Machine-learning estimates, not calculations

Compound	Method	Remark	Result
Ni2Si(101)/NbSi2(0001) junction	ML-predicted r2SCAN+rVV10	-	work of separation (WoS) 3.97 J/m^2
Pt3Sn(111)–aluminium diboride-type MgB2(10−11) interface	ML-predicted r2SCAN+rVV10	this method has passed no lab check, and failed one on pairs that react	interfacial cleavage energy 2.88 J/m^2
Fm-3m K2PtCl6(111) on Fm-3m Rb2PtCl6(111)	ML-predicted r2SCAN+rVV10	-	work of separation (WoS) 0.34 J/m^2
Y(0001)–berlinite-type GaPO4(01−12) interface	ML-predicted r2SCAN+rVV10	this method failed a lab check: a work of adhesion's change between two substrates	interfacial cleavage energy 2.79 J/m^2
AuSn(10-10)/Mn3Ga(001) junction	ML-predicted r2SCAN+rVV10	-	work of separation (WoS) 2.38 J/m^2
Cs(100)/cubic La(100) junction	ML-predicted r2SCAN+rVV10	-	work of separation (WoS) 0.36 J/m^2
PdCu3(110)/Cs2PtCl6(110) junction	ML-predicted r2SCAN+rVV10	this method failed a lab check: work of separation	work of separation (WoS) 0.64 J/m^2
YGe3(001)/TiSi2(021) (Cmcm) junction	ML-predicted r2SCAN+rVV10	-	work of separation (WoS) 1.85 J/m^2
DyNiSb(100)/AgBr(100) junction	ML-predicted r2SCAN+rVV10	-	work of separation (WoS) 1.29 J/m^2
PdAs2(111)/Li3P(0001) junction	ML-predicted r2SCAN+rVV10	this method failed a lab check: work of separation	work of separation (WoS) 1.55 J/m^2
LuMg(100)/CaHI(001) junction	ML-predicted r2SCAN+rVV10	this method failed a lab check: work of separation	work of separation (WoS) 0.43 J/m^2
V3B2(100)/Ba2ZnO3(001) junction	ML-predicted r2SCAN+rVV10	this method failed a lab check: work of separation	work of separation (WoS) 2.25 J/m^2
LaGa2(0001)/Hf(0001) junction	ML-predicted r2SCAN+rVV10	-	work of separation (WoS) 3.54 J/m^2
Ni3N(0001)/LuRh2(111) junction	ML-predicted r2SCAN+rVV10	-	work of separation (WoS) 4.31 J/m^2
Fe4N(110)/LiZn(110) junction	ML-predicted r2SCAN+rVV10	-	work of separation (WoS) 2.34 J/m^2
Zr(0001) on MgWO4(010) (wolframite structure)	ML-predicted r2SCAN+rVV10	this method failed a lab check: a work of adhesion's change between two substrates	interfacial cleavage energy 2.32 J/m^2
P42/mnm TiO2(100) on F-43m LuNiSb(110)	ML-predicted r2SCAN+rVV10	-	work of separation (WoS) 1.59 J/m^2
Sc2C(01-11)/FeAl6(100) junction	ML-predicted r2SCAN+rVV10	-	work of separation (WoS) 2.41 J/m^2
ScAuSn(100)/Te2SO7(010) junction	ML-predicted r2SCAN+rVV10	-	work of separation (WoS) 0.77 J/m^2
MoC(11-20)/FeNi3(110) junction	ML-predicted r2SCAN+rVV10	-	work of separation (WoS) 4.13 J/m^2
CdBr2(0001)/RbSmO2(0001) junction	ML-predicted r2SCAN+rVV10	-	work of separation (WoS) 0.26 J/m^2
MgAg(100)/NaF(100) junction	ML-predicted r2SCAN+rVV10	this method failed a lab check: work of separation	work of separation (WoS) 0.87 J/m^2
CsH(100)/monoclinic ZrO2(110) junction	ML-predicted r2SCAN+rVV10	-	work of separation (WoS) 0.93 J/m^2
Li(110)–olivine-type BeAl2O4(101) interface	ML-predicted r2SCAN+rVV10	this method failed a lab check: a work of adhesion's change between two substrates	interfacial cleavage energy 1.67 J/m^2
P63/mmc WB2(0001) on R-3c Ga2O3(10-11)	ML-predicted r2SCAN+rVV10	this method failed a lab check: work of separation	work of separation (WoS) 3.54 J/m^2
Ir(001)–C40-type TaSi2(10−11) interface	ML-predicted r2SCAN+rVV10	this method has passed no lab check, and failed one on pairs that react	interfacial cleavage energy 5.15 J/m^2
BaMoO3(110)/CuInS2(110) junction	ML-predicted r2SCAN+rVV10	this method failed a lab check: work of separation	work of separation (WoS) 1.28 J/m^2
Hf(0001)–Nb-terminated aluminium diboride-type NbB2(0001) interface	ML-predicted r2SCAN+rVV10	this method has passed no lab check, and failed one on pairs that react	interfacial cleavage energy 4.67 J/m^2
Ti(10-10)/TaSb2(10-1) junction	ML-predicted r2SCAN+rVV10	-	work of separation (WoS) 3.07 J/m^2
TaNi2(001)/InTe(111) junction	ML-predicted r2SCAN+rVV10	-	work of separation (WoS) 2.24 J/m^2
Au(111)/cubic La(110) junction	ML-predicted r2SCAN+rVV10	-	work of separation (WoS) 3.37 J/m^2
HoS(100)/MoB2(10-14) junction	ML-predicted r2SCAN+rVV10	-	work of separation (WoS) 2 J/m^2